ML-DFT (r2SCAN) predicts that trigonal F6K2Pt (#164) (temperature: 300 K) has an isotopically pure lattice thermal conductivity of 0.97 W/(m K).